These calculated values have been blurred a little, so none is exact

crystal	symmetry	system	functional	remark	result
4H-SiC	P63mc	C vacancy paired with B substituting for Si at nearest-neighbour distance	approximate HSE06	-	transition level above valence band (+1/0) 2.41 eV
α-Al2O3	-	La_Al-Ti_Al pair	approximate HSE06	-	+2/+1 level, VBM-referenced 0.07 eV
polar orthorhombic HfO2	-	Ta substituting for Hf directly beside Mg substituting for Hf	approximate HSE06	some electrons of Mg_Hf–Ta_Hf(-5) may be the host's own; Mg_Hf–Ta_Hf(-5) may not be converged	transition level above valence band (-2/-5) 5.74 eV
silicon	-	S on Si's site	approximate HSE06	-	+2/+1 ionization level above the VBM 0.5 eV